Estimates, from a fitted model

For each compound: ML-estimated average volume per atom [Å^3]; ML-estimated melting temperature [kelvins]; ML-estimated formation enthalpy [eV/atom]
Rh₃CeN₇: 10.4, 1500, -0.18
MoFeKClO₄: 17.9, 1100, -1.93
Mg₂.₉₄Hg₀.₀₆GaSe₄Cl: 24, 1300, -1.37
AgBO₁₂P₄: 12.5, 920, -2.25
monoclinic InZnCsTe₃ (space group C2/c): 37, 1000, -0.75
P₂Cl₃F₁₁: 17.0, 220, -2.06
Pb₀.₅₈₉Ca₀.₀₄₃₈Cd₀.₂₄₈₂Sr₀.₁₁₉F₂: 15.6, 1000, -2.65
W₃As₂S₃F₁₂: 17.7, 530, -1.98
AlSrF₄: 14.4, 1100, -3.79
Sr₂SiSe₂O₂: 21, 1500, -2.55
NiAlLa₃S₇: 22, 1700, -1.93
monoclinic CoSb₅ON₃H₅I (space group C2/c): 18.6, 680, -0.23
Al₃ScY₁₀: 28, 1400, -0.28
K₂H₇C₆Se₀.₁S₀.₉NO₉: 11.4, 510, -0.92
CrMn₂H₂O₆: 9.2, 1300, -1.81
KH₄Br₂Cl₃O₃F₆: 15.7, 280, -0.93